Estimates, from a fitted model

# ML-estimated dielectric constant; ML-estimated enthalpy of formation [eV/at.]; ML-estimated bulk modulus K [gigapascals]; ML-estimated thermal conductivity [W m⁻¹ K⁻¹]
Ba0.95La0.05S3Sn (space group Pm-3m) | 19.1 -1.38 58 1.1
BaSm2CdO5 | 21.4 -3.07 112 1.7
SmVSe4 | 15.1 -1.24 51 1.3
RbTa3(MoO6)2 | 33.8 -2.67 132 3.2